Estimated by a model fitted to DFT

surrogate r²SCAN+rVV10 predicts that Pm-3m YZn(100) on Im-3m Ta(100) has an interface separation energy of 3.49 J m⁻².
surrogate r²SCAN+rVV10 predicts that Fm-3m Pd(111) on Pmmn Cu3Al(001) has an interface separation energy of 3.87 J m⁻².
surrogate r²SCAN+rVV10 predicts that P-3m1 Pd₃P₂S₈(0001) on Fd-3m Ge(111) has an interface separation energy of 0.38 J m⁻².
surrogate r²SCAN+rVV10 gives Pnma FeB(210) on I4/mmm Pt₂Si(100) an interface separation energy of 2.83 J m⁻².
surrogate r²SCAN+rVV10 gives I4/mmm MoSi₂(001) on Pm-3m K₃OI(100) (remark: this method failed a lab check: work of separation) an interface separation energy of 1.56 J m⁻².
surrogate r²SCAN+rVV10 gives P4/mbm Nb₃Si₂(110) on P3₂21 SiO₂(01-11) (remark: this method failed a lab check: work of separation) an interface separation energy of 2.12 J m⁻².
surrogate r²SCAN+rVV10 predicts that P6₃/mmc ZrNi₃(0001) on R-3c LaAlO₃(0001) (remark: this method failed a lab check: work of separation) has an interface separation energy of 1.65 J m⁻².
surrogate r²SCAN+rVV10 gives Cmcm ZrSi₂(021) on Fddd TiSi₂(111) an interface separation energy of 2.2 J m⁻².
surrogate r²SCAN+rVV10 predicts that I4/mcm Ta₂B(211) on Fm-3m SrO(100) (remark: this method failed a lab check: work of separation) has an interface separation energy of 1.42 J m⁻².
surrogate r²SCAN+rVV10 predicts that F-43m InP(110) on I-43d Sc₄C₃(110) has an interface separation energy of 2.42 J m⁻².
surrogate r²SCAN+rVV10 predicts that C2/m Ni₃Sn₄(100) on I4₁md TaP(103) has an interface separation energy of 2.51 J m⁻².
surrogate r²SCAN+rVV10 gives P6₃/mmc Ti₂GaN(0001) on Pm-3m NdHg(110) an interface separation energy of 2.8 J m⁻².
surrogate r²SCAN+rVV10 gives P4₂/mnm MoO₂(100) on P-6m2 NbN(10-11) an interface separation energy of 3.01 J m⁻².
surrogate r²SCAN+rVV10 gives Fddd TiSi2(111) on P-3m1 SiTe2(01-11) an interface separation energy of 1.14 J m⁻².
surrogate r²SCAN+rVV10 predicts that P4₂/mnm Ti₂N(210) on F-43m SiC(110) (remark: this method failed a lab check: work of separation) has an interface separation energy of 3.88 J m⁻².
surrogate r²SCAN+rVV10 predicts that Cmcm LaRh(001) on Pm-3m ZrRu(110) has an interface separation energy of 2.75 J m⁻².